Neural-network predictions (not calculations).

Tm2PtCu in Pmc21, neutral point defect V_{Cu}, Cu-rich regime by ML-DFT (r2SCAN) -> defect formation energy 0.84 eV
LiMnSe2 in I41/amd, neutral point defect V_{Li}, Li-rich regime by ML-r2SCAN+rVV10 -> defect formation energy 2.51 eV
Pt(001) on a C-terminated W2C(110) substrate by ML-r2SCAN+rVV10 (remark: this method failed a lab check) -> work of separation 3.93 J/m²
ErReC2 in P63/mmc by ML-DFT (r2SCAN) -> bulk modulus 258 GPa
TbMg4Al8 in I4/mmm, (100)-oriented surface by ML-DFT (r2SCAN) -> surface energy 0.85 J/m2
Ru2P contact to c-BN(110) by ML-DFT (r2SCAN) -> interface energy 3.63 J/m²
C15H14N3O2Pd in P-1 by ML-r2SCAN+rVV10 -> bulk modulus 14.2 GPa
amorphous Ni35Ga33Ge32 oxide by ML-DFT (r2SCAN) (remark: a learned potential made the glass) -> static dielectric constant 10.4
F-43m AlAs(100) on F-43m NbFeSb(100) by ML-r2SCAN+rVV10 with HSE06 band edges -> valence offset (film less substrate) -0.11 eV
Fr4CBr3 in R-3m by ML-DFT (r2SCAN) -> energy of formation -1.37 eV/atom
Ta5Si3 in P63/mcm, (10-10) surface by ML-DFT (r2SCAN) -> surface energy 2.47 J/m2
Zn0.5Mg0.5Se0.75Te0.25/Al0.25Ga0.75As heterojunction, coherently strained to (001)-oriented InP by ML-HSE06 + SOC (remark: this method failed a lab check) -> electron barrier from the first layer into the second -0.36 eV
Lu0.66Na0.34O1.16 glass by ML-DFT (r2SCAN) (remark: a learned potential made the glass) -> static dielectric constant 13.0
orthorhombic Ru5Si3(110)/tetragonal AgAlS2(101) stack by ML-r2SCAN+rVV10 with HSE06 band edges (remark: this method failed a lab check) -> electron barrier 1.55 eV
Ir4Zn2GaAl in P4/mmm by ML-DFT (r2SCAN) -> shear modulus 115 GPa
BaLa5S8 in I-4, (103)-oriented surface by ML-r2SCAN+rVV10 -> surface energy 0.83 J/m2
TaW2 in P-3c1 by ML-DFT (r2SCAN) -> energy of formation -0.06 eV/atom
SrGd2CuO5 in P4/mbm, (100)-oriented surface, from the bulk band edges by ML-DFT (r2SCAN) -> ionization energy 3.94 eV
CaYO2 in P4/mmm by ML-DFT (r2SCAN) -> energy of formation -3.12 eV/atom
Zr6C2O in Fm-3m by ML-DFT (r2SCAN) -> bulk modulus 152 GPa
amorphous Mo57Mg43 oxide by ML-r2SCAN+rVV10 (remark: a learned potential made the glass) -> formation energy -2.54 eV/atom
LuRu3IrB in P6/mmm, (10-11)-oriented surface by ML-BEEF-vdW, on RPBE's structures -> adsorption energy of CO by BEEF-vdW -2.29 eV
GdNi3AlB in Pc by ML-DFT (r2SCAN) -> shear modulus 65 GPa
magnesium silicon diphosphide (MgSiP2) in Pna21, point defect Li_{Mg} by ML-hybrid DFT (HSE06) (remark: further charges may be stable) -> transition level above valence band (0/-1) 0.24 eV
amorphous W63Al32P5 oxide by ML-r2SCAN+rVV10 (remark: a learned potential made the glass) -> density 4.76 g/cm³
Cu2MgSiSe4 in Pmn21, Mg vacancy, in the growth that favours it most by ML-r2SCAN+rVV10 with HSE06 band edges (remark: further charges may be stable) -> formation energy with Fermi level in mid gap 0.41 eV
Y3Sb2As in P-3m1 by ML-r2SCAN+rVV10 -> bulk modulus 71 GPa
Cr8ZrV7F48 in R-3 by ML-r2SCAN+U -> estimated band gap 0.57 eV
Gd4Y12O23 in P1, point defect V_{Gd}, optimal growth conditions for forming the defect by ML-r2SCAN with HSE06 band edges (remark: further charges may be stable) -> formation energy with Fermi level in mid gap 0.59 eV
Te0.76Al0.24Ox glass by ML-DFT (r2SCAN) (remark: a learned potential made the glass) -> estimated gap with tail states 2.46 eV
TbPr3Lu4Se12 in C2/m by ML-r2SCAN+rVV10 (remark: 4f levels left out) -> estimated band gap 1.49 eV
ScPt2B in P6222 by ML-DFT (r2SCAN) -> mean linear thermal expansion at 300 K 7.8 ppm/K